Rough figures, taken from calculations and perturbed at random

compound, space group, system, functional, remark, result
2H-WSe2, -, substitutional O on the Se site with Cl occupying one Se site as its nearest neighbour, approximate HSE06, -, binding energy (positive if they attract) (Cl_Se(+1) + O_Se(0) → Cl_Se–O_Se(+1)) 0.27 eV
cubic BN, -, nearest-neighbor pair of a vacant N site and a C_B substitution, approximate HSE06, C_B–v_N(-2) can rearrange into a lower defect; the host may rearrange around C_B–v_N(-2); C_B–v_N can rearrange into a lower defect; v_N can rearrange into a lower defect, energy gain upon C_B(-1) + v_N(-1) → C_B–v_N(-2) 3.7 eV
α-Al2O3, R-3c, C_O-Ti_Al complex, approximate HSE06, -, defect-pair binding energy for C_O(-2) + Ti_Al(0) → C_O–Ti_Al(-2) 1.01 eV
hafnon (HfSiO4), -, Ti-on-Hf substitution as a nearest neighbour of F substituting for O, approximate HSE06, -, "binding energy, neutral complex from neutral partners 3.83 eV"